# Output of a DFT surrogate for real and hypothetical materials (not first-principles results)

TiPt8 on Si (110)
functional: ML-r2SCAN with HSE06 band edges
remark: this method failed a lab check
Schottky barrier to the conduction band: 0.66 eV

LaCu2 on Ga2AsP (001)
functional: ML-r2SCAN with HSE06 band edges
remark: this method failed a lab check
Schottky barrier to the conduction band: 0.76 eV

PtSb on Si (110), with Li segregation
functional: ML-r2SCAN with HSE06 band edges
remark: this method failed a lab check
Schottky barrier to the conduction band: 0.64 eV

ScGe on Si (001), with Ti segregation
functional: ML-r2SCAN with HSE06 band edges
remark: this method failed a lab check
Schottky barrier to the conduction band: 0.23 eV

VNi2Ga on GaP(110)
functional: ML-r2SCAN with HSE06 band edges
remark: this method failed a lab check
Schottky barrier to the conduction band: 1.16 eV

Au2Ga on InAlP2(110)
functional: ML-r2SCAN with HSE06 band edges
remark: this method failed a lab check
Schottky barrier to the conduction band: 1.33 eV

Hf5Si3 on Si(110), with segregated Sb
functional: ML-r2SCAN with HSE06 band edges
remark: this method failed a lab check
Schottky barrier to the conduction band: 0.31 eV

Nb3In on β-Ga2O3(010)
functional: ML-r2SCAN with HSE06 band edges
remark: this method failed a lab check
Schottky barrier to the conduction band: 0.36 eV